Output of a DFT surrogate for possibly hypothetical materials:

We ran ML-DFT (r2SCAN) on Lu4Te5 [#87] and found that its compression modulus is 52 GPa.